Machine-learning estimates, not calculations

Task: estimate the estimated r²SCAN+rVV10 result for monoclinic Ga2O3(100) with a RbAu(110) overlayer.
Answer: work of separation 0.69 J/m²

Q: What does estimated r²SCAN+rVV10 give for LiAlSi(100) with a TaMoN(001) overlayer (remark: this method failed a lab check: work of separation)?
A: The work of separation is 1.66 J/m².

Q: What does estimated r²SCAN+rVV10 give for Im-3m W(111) on Fm-3m NdTe(100)?
A: The work of separation is 2.2 J/m².

Task: estimate the estimated r²SCAN+rVV10 result for TaP(001) with a Hf2Si(001) overlayer.
Answer: work of separation 5.21 J/m²

Q: What does estimated r²SCAN+rVV10 give for orthorhombic perovskite-structured LaInO3(001) covered by Zn(0001) (remark: this method failed a lab check: a work of adhesion's change between two substrates)?
A: The work of separation is 0.93 J/m².

Q: What does estimated r²SCAN+rVV10 give for P213 PtAl(100) on P6/mmm YCo5(10-10)?
A: The work of separation is 3.21 J/m².

Task: estimate the estimated r²SCAN+rVV10 result for CaZnF4(112) with an Y4C5(010) overlayer (remark: this method failed a lab check: work of separation).
Answer: work of separation 1.72 J/m²

Q: What does estimated r²SCAN+rVV10 give for PtTe(0001) with a Ti6O(10-10) overlayer?
A: The work of separation is 2.64 J/m².

Q: What does estimated r²SCAN+rVV10 give for Ta5Ge3(110) with a MgAg(100) overlayer?
A: The work of separation is 2.52 J/m².

Q: What does estimated r²SCAN+rVV10 give for Pnma Pt2Ge3(100) on P-3m1 Ta2C(0001)?
A: The work of separation is 3.98 J/m².

Task: estimate the estimated r²SCAN+rVV10 result for AlSb(110) with a Ni2Si(001) overlayer (remark: this method failed a lab check: work of separation).
Answer: work of separation 2.13 J/m²

Q: What does estimated r²SCAN+rVV10 give for HfRu(110) with a Ni3C(10-14) overlayer?
A: The work of separation is 4.56 J/m².

Task: estimate the estimated r²SCAN+rVV10 result for BaGeF6(01-12) with a WSi2(001) overlayer (remark: this method failed a lab check: work of separation).
Answer: work of separation 0.75 J/m²

Q: What does estimated r²SCAN+rVV10 give for Fd-3m LaRh2(111) on P-3m1 MgAl2C2(0001) (remark: this method failed a lab check: work of separation)?
A: The work of separation is 2.14 J/m².

Task: estimate the estimated r²SCAN+rVV10 result for LaS(100) with a ScSe(100) overlayer.
Answer: work of separation 0.62 J/m²

Q: What does estimated r²SCAN+rVV10 give for NaBr(110) with a LaScO3(001) overlayer?
A: The work of separation is 1 J/m².

Task: estimate the estimated r²SCAN+rVV10 result for SnTe(100) with a CaCN2(01-12) overlayer.
Answer: work of separation 0.37 J/m²

Task: estimate the estimated r²SCAN+rVV10 result for Ca3WO6(10-1) with a ScPt(110) overlayer (remark: this method failed a lab check: work of separation).
Answer: work of separation 2.08 J/m²

Q: What does estimated r²SCAN+rVV10 give for Y4C5(110) with a Li(110) overlayer?
A: The work of separation is 1.44 J/m².

Task: estimate the estimated r²SCAN+rVV10 result for PtP2(100) with a Pt(100) overlayer (remark: this method failed a lab check: work of separation).
Answer: work of separation 3.73 J/m²

Q: What does estimated r²SCAN+rVV10 give for InAs(110) with a Sc2C(0001) overlayer (remark: this method failed a lab check: work of separation)?
A: The work of separation is 2.2 J/m².

Task: estimate the estimated r²SCAN+rVV10 result for Y3Ge5(011) with a Cu6Sn5(001) overlayer.
Answer: work of separation 1.64 J/m²

Task: estimate the estimated r²SCAN+rVV10 result for Dy2O2Te(103) with a Ge(110) overlayer.
Answer: work of separation 0.99 J/m²

Task: estimate the estimated r²SCAN+rVV10 result for BeO(0001)B with a ZrRh3(100) overlayer (remark: this method failed a lab check: work of separation).
Answer: work of separation 1.51 J/m²